However they are worded, all statements below give machine-learned estimates of the named method's results, not calculations or measurements. Some random noise has been added.

Entry for B substituting for Si at the buried interface of Sc3Si5-covered SiGe(100) (remark: an idealized interface): estimated r²SCAN best-site segregation energy (interface minus semiconductor interior) = -1.57 eV.
In the estimated r²SCAN description of one S atom in an interstitial position at the junction of a-Hf0.5Zr0.5O1.45N0.36 and Si(100) (remark: an idealized interface; a learned potential made the glass), the dopant segregation energy (best interface site relative to the semiconductor interior, negative if the interface is preferred) is -1.64 eV.
[estimated r²SCAN] The interface segregation energy (referenced to the dopant inside the semiconductor, negative if the best interface site attracts it) for a single Ti interstitial at the buried interface of BaGe-covered Si(100) (remark: an idealized interface) is -0.7 eV.
Property: segregation energy (best interface site versus semiconductor bulk, negative values favour pile-up); system: an extra Na atom between lattice sites at an interface site in the ScIr (relaxed from COD 1537629)/Si(111) stack (remark: an idealized interface); estimated r²SCAN value: about -0.5 eV.
Note on Nb at an interstitial site where ZrVSi (relaxed from COD 9008332) meets Si(110) (remark: an idealized interface): segregation energy (negative when the best interface site is more stable than a site inside the semiconductor) with estimated r²SCAN is -2.2 eV.
The entry for the Se_Ge substitutional defect at the boundary between Ge(100) and a film of a-Ho0.7Si0.3O1.41N0.16 (remark: an idealized interface; a learned potential made the glass) records the estimated r²SCAN interfacial dopant segregation energy as -1.1 eV.
With the estimated r²SCAN functional, the segregation energy (minimum dopant energy over interface sites minus its energy within the semiconductor) for the Mg_Si substitutional defect at an interface site in the Zr5Pb3 (relaxed from COD 1522609)/Si(100) stack (remark: an idealized interface) works out to -2.49 eV.
In estimated r²SCAN, the dopant segregation energy (best interface site relative to the semiconductor interior, negative if the interface is preferred) associated with interstitial Hf at the Si(100) face beneath a layer of V2C (relaxed from COD 1533881) (remark: an idealized interface) is -3.08 eV.
